Machine-learning estimates, not calculations

ML-estimated HSE06 run on MgO (space group Fm-3m), complex of Be substituting for Mg and an extra, interstitial Ni atom finished: binding energy associated with Be_Mg(-1) + Ni_i(0) + e⁻ → Be_Mg–Ni_i(-2) = 1.48 eV
estimated HSE06 run on alpha-GaN, Mo on the Ga sublattice next to one Ba atom in place of a host Ga atom finished: binding energy when E_F lies at the conduction band's bottom = 0.24 eV
ML-predicted HSE06 run on hexagonal La2O3, Ta occupying one La site immediately neighbouring Ta on the La sublattice finished: binding energy (positive if they attract) (Ta_La(-2) + Ta_La(0) → Ta_La–Ta_La(-2)) = 0.83 eV
surrogate HSE06 run on 4H-SiC, complex of O on the C site and a Cr_i interstitial finished: E_B (neutral) = 1.84 eV
ML-estimated HSE06 run on CaF2 (space group Fm-3m), complex of Mg substituting for Ca and substitutional Ni on the Ca sublattice finished: equilibrium binding energy at mid-gap = 0.21 eV
ML-predicted HSE06 run on HfO2 (space group P21/c), +3 state of the interstitial Ti atom, monoclinic finished: long-range migration barrier = 2.64 eV
ML-predicted HSE06 run on wurtzite AlN, Li substituting for Al paired with a K interstitial finished: energy lowering upon pairing, Li_Al(-2) + K_i(+1) → Li_Al–K_i(-1) = 1.93 eV
estimated HSE06 run on anatase TiO2, Ga_Ti-S_O pair finished: binding energy associated with Ga_Ti(-1) + S_O(+4) → Ga_Ti–S_O(+3) = 1.2 eV
estimated HSE06 run on cubic AlAs, carbon atom occupying an arsenic site next to a lanthanum atom occupying an aluminum site finished: binding energy in the neutral charge state = 0.46 eV
ML-predicted HSE06 run on monoclinic ZrO2 (space group P21/c), Li interstitial next to a Zr atom at an interstitial site (remark: shallow levels aren't counted) finished: charge transition level (+2/+1) below the conduction band minimum = 1.02 eV
estimated HSE06 run on c-Si, W atom occupying a Si site next to a Li interstitial finished: binding energy of the pair in charge state +2 = -0.22 eV
estimated HSE06 run on c-BN, Ba_B-Ge_B pair (remark: shallow levels aren't counted) finished: transition level above valence band (+2/+1) = 0.85 eV
ML-HSE06 run on beta-Si3N4 (space group P63/m), complex of Re substituting for Si and an extra, interstitial Mn atom (remark: shallow levels aren't counted) finished: position of the -1/-2 level above the VBM = 4.96 eV
estimated HSE06 run on wurtzite BeO, C on the O sublattice adjacent to C on the O sublattice finished: E_B (neutral) = 3.64 eV
estimated HSE06 run on zinc-blende InP, complex of interstitial Cu and a vacant P site at nearest-neighbour separation (remark: shallow levels aren't counted) finished: thermodynamic charge transition level (+2/0) from the valence band = 0.8 eV
estimated HSE06 run on YOF, mobile interstitial Zr carrying total charge +2, rhombohedral finished: energy barrier for diffusion (excluding formation) = 1.76 eV
ML-HSE06 run on SiGe, ordered as zinc blende (the real alloy is random), one As atom in place of a host Si atom and the W_Ge substitutional defect side by side finished: binding energy (positive if they attract) (As_Si(+1) + W_Ge(+1) → As_Si–W_Ge(+2)) = -0.09 eV
surrogate HSE06 run on α-Al2O3, interstitial H and substitutional Y on the Al site on neighbouring sites finished: binding energy of the -1 complex = 0.45 eV
estimated HSE06 run on zinc-blende GaSb, Sc-on-Ga substitution and an interstitial Cr atom side by side finished: binding energy, neutral complex from neutral partners = 0.25 eV
ML-HSE06 run on α-quartz SiO2 (space group P3221), As at a site normally held by Si as a nearest neighbour of a single Cu interstitial (remark: shallow levels aren't counted) finished: depth of the +3/+2 level below the CBM = 7.39 eV
estimated HSE06 run on wurtzite ZnO, In at a Zn site next to an extra, interstitial Ni atom (remark: shallow levels aren't counted) finished: +3/+2 charge-state transition energy above the VBM = 0.32 eV
ML-predicted HSE06 run on 2H-WSe2 (space group P63/mmc), single F atom replacing Se directly beside an extra H atom between lattice sites (remark: shallow levels aren't counted) finished: +2/+1 level, VBM-referenced = 0.44 eV
ML-estimated HSE06 run on zinc-blende CdTe, diffusing Si interstitials in the 0 charge state finished: hopping barrier for long-range diffusion = 0.58 eV
surrogate HSE06 run on bixbyite In2O3, nearest-neighbour configuration of a vacant O site and substitutional Si on the O site (remark: shallow levels aren't counted) finished: transition level above valence band (+4/+2) = 1.52 eV
surrogate HSE06 run on bulk 2H-WS2, I occupying one S site and As substituting for W on neighbouring sites finished: binding energy of the complex formed via As_W(-1) + I_S(+1) → As_W–I_S(0) = 0.68 eV
ML-predicted HSE06 run on Hf0.5Zr0.5O2 in hafnia's polar orthorhombic form, with Hf and Zr in alternate (001) planes, lithium atom at an interstitial site beside arsenic at a hafnium site finished: association energy for As_Hf(-1) + Li_i(+1) → As_Hf–Li_i(0) = 0.63 eV
ML-estimated HSE06 run on GaP, +2 state of mobile interstitial Ta, zinc-blende finished: migration barrier = 1.93 eV
ML-estimated HSE06 run on HfSiO4 (space group I41/amd), Hf vacancy paired with the Si vacancy finished: binding energy in the neutral charge state = 1.87 eV
ML-predicted HSE06 run on C (space group Fd-3m), Be on C's site next to interstitial Co (remark: shallow levels aren't counted) finished: depth of the +1/0 level below the CBM = 4.57 eV
ML-predicted HSE06 run on 2H-MoS2, one Al atom in place of a host Mo atom in the first coordination shell of Si on the S sublattice (remark: shallow levels aren't counted) finished: transition level above valence band (0/-1) = 0.26 eV
estimated r2SCAN run on germanium, Te(i) in charge state 0 finished: diffusion barrier = 1.3 eV
ML-HSE06 run on zinc-blende GaAs, Cl_As-C_i pair (remark: shallow levels aren't counted) finished: transition level above valence band (+2/+1) = 0.36 eV